Estimates, from a fitted model

# ML-estimated electron affinity χ [electronvolts]; ML-estimated volume per atom [Å^3]; ML-estimated melting point [kelvin]; ML-estimated bandgap [eV]; ML-estimated Young modulus [GPa]
In₀.₃₁Ga₀.₆₉As (F4̄3m) = 4.39 24.1 1275 0.99 96
SnONI₃H₆ = 3.36 19.26 522 2.14 15.8
Ru₀.₈Co₀.₂S₁.₉₂ = 4.59 14.90 1517 0.90 239
K₂CdGeS₄ = 3.11 25.1 1104 3.26 33.5
LiCaP = 2.21 19.46 1635 2.27 98
C₂O₃ = 2.84 12.28 343 4.64 18.6
CCl5N2SnBr3 (Pm-3m) = 4.00 28.8 312 3.10 11.0
Na₂FeCl₅ = 4.74 23.8 680 2.27 23.4
PH₉AuC₃Br₃ = 3.78 14.60 374 2.42 11.8
Zn₁.₇₆Sn₀.₂₄N₂ = 3.85 11.63 1480 1.64 184
Tl₂Se₃ (Fddd) = 4.10 28.1 650 1.05 23.9
CH₅N₂SnCl₃ (Pm3̄m) = 3.42 15.29 457 3.43 15.4
SnS₀.₅₆O₀.₄₄ = 3.73 21.9 1069 1.21 53
SnCl₄ = 4.05 31.7 290 4.64 11.8
RbPbCl₃ = 2.72 32.1 728 3.19 22.7
Ca₂S₃ = 2.69 22.8 1399 2.75 70
Sm₉TaO₁₆ = 1.42 14.76 2450 4.65 175
Mg1.1Si0.9H2 = 2.77 12.99 810 2.27 71
Cs₄PdBr₂Cl₆ = 3.96 35.5 656 1.86 13.5
(PH₄)₂CuBr₂I₂ = 3.67 17.98 439 2.29 16.2
Rb₃Al₀.₀₆B₀.₉₄P₂ = 1.16 32.7 881 2.11 18.8
CeSi₃N₅ (P2₁2₁2₁) = 2.59 11.45 2272 3.16 284
H₆CPdNBr₃ = 3.95 14.97 485 2.15 15.2
Al₄Cd₅Se₁₁ = 4.36 25.7 1322 2.44 47.9
Cd₀.₉₆Mg₀.₀₄Te = 4.62 33.3 1259 1.60 36.8
Ba₂H₄C₃ON₄ = 1.13 13.31 801 4.31 33.2
In2S0.12O2.88 = 4.49 13.10 1945 3.24 163
Al₀.₇₁₄Ga₀.₁₂₆Te = 3.65 31.0 1145 1.90 38.5
Ga₀.₈₂In₀.₁₈As (F4̄3m) = 4.33 23.5 1315 1.15 101
Be₃P₂ = 3.28 12.79 1981 1.56 178
Ge₃P₃.₄As₀.₆ = 4.61 20.9 1042 1.16 92
Na0.4Li0.6Cl = 0.69 19.35 845 8.60 41.7